Estimates for ideal, clean interfaces

According to ML-predicted r²SCAN+rVV10, a tetragonal Y2BiO2(103)/fcc Cu(110) junction has a work of separation of 1.6 J/m².
At the ML-predicted r²SCAN+rVV10 level, P4/nmm ThOSe(001) on R-3m Ba3V2O8(0001) shows a work of separation of 0.26 J/m².
At the ML-predicted r²SCAN+rVV10 level, a tetragonal TiH2(101)/phase III KNO3(11-20) junction (remark: this method failed a lab check: work of separation) shows a work of separation of 0.87 J/m².
At the ML-predicted r²SCAN+rVV10 level, a MoSi2-type TaNi2(001)/Heusler Co2FeGa(100) junction shows a work of separation of 4.52 J/m².
According to ML-predicted r²SCAN+rVV10, a hexagonal Tc(10-10)/cubic TaC(100) junction has a work of separation of 3.35 J/m².
According to ML-predicted r²SCAN+rVV10, Sr(001) on HfO2(100) (polar orthorhombic hafnia structure) (remark: this method failed a lab check: a work of adhesion's change between two substrates) has a work of separation of 1.36 J/m².
According to ML-predicted r²SCAN+rVV10, a tetragonal CuInSe2(110)/cubic CuBr(110) junction has a work of separation of 0.67 J/m².
At the ML-predicted r²SCAN+rVV10 level, Fm-3m DyH2(110) on Pnnm CaBr2(010) (remark: this method failed a lab check: work of separation) shows a work of separation of 0.51 J/m².